Values estimated by a neural network for real and hypothetical materials (not calculations):

1. GaGeO3 (P-31m), Ti on Ge's site: ML-r²SCAN, against HSE06's band edges defect's deepest level, from the nearer band edge 1.06 eV
2. Sc2S3 (Fddd), P-on-S substitution: ML-r²SCAN, against HSE06's band edges defect's deepest level, from the nearer band edge 0.75 eV
3. HfSnO4 (Cmmm), Ni-on-Hf substitution: ML-r²SCAN, against HSE06's band edges defect's deepest level, from the nearer band edge 1.57 eV
4. Cu2P7 (C2/m), Ti-on-P substitution: ML-r²SCAN, against HSE06's band edges defect's deepest level, from the nearer band edge 0.54 eV
5. CuInSnSe4 (I-4), interstitial Br: ML-r²SCAN, against HSE06's band edges defect's deepest level, from the nearer band edge 0.461 eV
6. Mg4Ta2O9 (P-3c1), N interstitial defect: ML-r²SCAN, against HSE06's band edges defect's deepest level, from the nearer band edge 2.71 eV
7. Li2ZnGeTeS3 (Cm), Ru-on-Li substitution: ML-r²SCAN, against HSE06's band edges defect's deepest level, from the nearer band edge 0.90 eV
8. K3Ge2ClO5 (Iba2), K-site vacancy: ML-r²SCAN+rVV10, against HSE06's band edges defect's deepest level, from the nearer band edge 1.75 eV
9. CaGa2O4 (Pnma), Mg-on-Ca substitution: ML-r²SCAN, against HSE06's band edges defect's deepest level, from the nearer band edge 0.77 eV
10. Bi2MgO4 (P42/mbc), Fe on Bi's site: ML-r²SCAN, against HSE06's band edges defect's deepest level, from the nearer band edge 1.26 eV
11. CdSiN2 (Pna21), Fe-on-Si substitution: ML-r²SCAN, against HSE06's band edges defect's deepest level, from the nearer band edge 1.27 eV
12. LiBC (P63/mmc), Co interstitial defect: ML-r²SCAN, against HSE06's band edges defect's deepest level, from the nearer band edge 0.482 eV
13. ordered Ge0.5Si0.5O2 (P3121), Al-on-Si substitution: ML-r²SCAN, against HSE06's band edges defect's deepest level, from the nearer band edge 2.39 eV
14. Cd2ZnTe3 (Cc), Au-on-Cd substitution: ML-r²SCAN+rVV10, against HSE06's band edges defect's deepest level, from the nearer band edge 0.52 eV
15. Sr5Si2N6 (C2/c), Mn-on-Si substitution: ML-r²SCAN, against HSE06's band edges defect's deepest level, from the nearer band edge 1.19 eV
16. NaZnI3 (P1), Te on I's site: ML-r²SCAN+rVV10, against HSE06's band edges defect's deepest level, from the nearer band edge 1.51 eV
17. TiCl4 (P2/c), S-on-Cl substitution: ML-r²SCAN+rVV10, against HSE06's band edges defect's deepest level, from the nearer band edge 2.10 eV
18. Y3Sc3Bi2O12 (Pmmn), Rb interstitial defect: ML-r²SCAN, against HSE06's band edges defect's deepest level, from the nearer band edge 0.98 eV
19. Ba2GeO4 (Pna21), Cl interstitial defect: ML-r²SCAN, against HSE06's band edges defect's deepest level, from the nearer band edge 1.98 eV
20. Ag2CdSiSe2S2 (C2), Rh-on-S substitution: ML-r²SCAN, against HSE06's band edges defect's deepest level, from the nearer band edge 0.66 eV
21. ordered Al2Se2.625S0.375 (P-1), Ag interstitial defect: ML-r²SCAN+rVV10, against HSE06's band edges defect's deepest level, from the nearer band edge 0.398 eV
22. Cs4Ca8Mg2PdSe11 (C2), Rb-on-Ca substitution: ML-r²SCAN+rVV10, against HSE06's band edges defect's deepest level, from the nearer band edge 0.77 eV
23. LaBiO3 (R3c), Y interstitial defect: ML-r²SCAN, against HSE06's band edges defect's deepest level, from the nearer band edge 1.82 eV
24. NaMgScSe3 (R3m), Sb on Se's site: ML-r²SCAN+rVV10, against HSE06's band edges defect's deepest level, from the nearer band edge 0.90 eV
25. Ti3SnO8 (P2), Cd interstitial defect: ML-r²SCAN, against HSE06's band edges defect's deepest level, from the nearer band edge 0.67 eV
26. YAl3O6 (Pc), H interstitial defect: ML-r²SCAN, against HSE06's band edges defect's deepest level, from the nearer band edge 2.22 eV
27. YWN3 (C2/c), Ti-on-W substitution: ML-r²SCAN, against HSE06's band edges defect's deepest level, from the nearer band edge 1.32 eV
28. Zn2SiO4 (I-42d), Co-on-Si substitution: ML-r²SCAN, against HSE06's band edges defect's deepest level, from the nearer band edge 2.29 eV
29. La3Sb5O12 (I-43m), Sn on Sb's site: ML-r²SCAN, against HSE06's band edges defect's deepest level, from the nearer band edge 1.74 eV
30. HfTiO4 (P-1), interstitial P: ML-r²SCAN, against HSE06's band edges defect's deepest level, from the nearer band edge 1.87 eV
31. YAl7N8 (Cm), C on N's site: ML-r²SCAN, against HSE06's band edges defect's deepest level, from the nearer band edge 1.91 eV
32. Ba3BeO4 (R-3c), As interstitial defect: ML-r²SCAN, against HSE06's band edges defect's deepest level, from the nearer band edge 1.98 eV